Predictions of a model fitted to DFT (not simulated directly)

ML-r²SCAN gives monoclinic SPdBa<sub>11</sub> (#12) a max. plasma freq. of 1.44 eV.